# Approximate values from a learned model for materials that may not exist (not first-principles results)

We ran ML-r2SCAN+rVV10 with HSE06 band edges on argon(111) on lead fluorobromide (001) and found that its VBO (film − the substrate) is -3.4 eV.